A fitted model's guesses for possibly hypothetical materials:

We ran ML-r2SCAN with HSE06 band edges on 3C-SiC(100) with a Hf3Rh5 overlayer (remark: this method failed a lab check) and found that its n-type Schottky barrier is 0.71 eV.
We ran ML-r2SCAN+rVV10 with HSE06 band edges on Sb(0001) on BaWO4(001) (scheelite structure) and found that its n-type Schottky barrier is 2.57 eV.
We ran ML-r2SCAN+rVV10 on non-crystalline La0.51Hf0.39Zr0.1O1.06N0.46 (remark: a learned potential made the glass) and found that its energy of formation from the elements is -3.08 eV/atom.
When the Ba0.5Ca0.5Hf0.25Sn0.75O3/CaSnO3 heterojunction (substrate: PbSn0.75Ti0.25O3(001)) is calculated with an ML model of a dielectric-dependent hybrid + SOC (remark: this method failed a lab check), the valence band discontinuity ΔEv (positive if higher in Ba0.5Ca0.5Hf0.25Sn0.75O3) is 0.05 eV.
We ran ML-r²SCAN on Li4In2SnP (Fmmm) and found that its estimated band gap is 0.00 eV.
When the samarium americium sulfide SmAm4S5 (No. 166) is calculated with ML-r2SCAN+rVV10, the incompressibility is 72 GPa.
We ran ML-r²SCAN on Ru alloyed with Sr (T = 900 K) and found that its Gibbs energy of GB segregation is -1.63 eV.
When ScCuH6C3N3 (No. 74) is calculated with ML-r2SCAN+rVV10, the effective mass of electrons is 1.80 m₀.